Machine-learning estimates, not calculations

Y2O3, interstitially diffusing B with charge +3, bixbyite by ML-estimated HSE06 => migration enthalpy 2.11 eV
Y3Al5O12 in Ia-3d, interstitial Co with charge +1, garnet by surrogate r2SCAN => diffusion barrier 0.74 eV
zinc-blende ZnS, Hf interstitial in the +2 charge state by estimated r2SCAN => hopping barrier for long-range diffusion 1.41 eV
wurtzite GaN, Y atom at an interstitial site, q = +3 by ML-r2SCAN => migration energy 1.68 eV
SnO2, +2 state of mobile interstitial Ge, rutile by estimated HSE06 => rate-limiting migration barrier 1.1 eV
hcp Ru, Cl on Ru moving with a neighbouring V_Ru by ML-r2SCAN => migration barrier 1.66 eV
Si3N4 in P63/m, migration of interstitial titanium, β-phase, charge +3 by ML-estimated r2SCAN => activation energy for migration 0.74 eV
ZnO in P63mc, P(i)^-1, wurtzite by surrogate HSE06 => migration barrier 1.19 eV